Learned estimates of DFT results for real and hypothetical materials (not simulated directly).

* CoP4O12 in P21, No. 4: ML-HSE06 hybrid DFT predicted energy gap 1.63 eV
* (001) LiCaP surface in P4/nmm, No. 129: ML-r2SCAN meta-GGA specific surface energy 0.61 J m-2